Machine-learning estimates, not calculations

ML-estimated r2SCAN+rVV10 predicts that zirconium digermanide (001) on top of titanium trialuminide (001) has a work of separation of 3 J/m². ML-estimated r2SCAN+rVV10 predicts that indium monosulfide (100) on top of potassium telluride (110) has a work of separation of 0.4 J/m². ML-estimated r2SCAN+rVV10 predicts that FeNi<sub>3</sub>(100) on top of niobium ditelluride (10-1) has a work of separation of 2.1 J/m². ML-estimated r2SCAN+rVV10 predicts that P-6m2 WC(10-10) on Fm-3m LaMg3(100) has a work of separation of 3.2 J/m².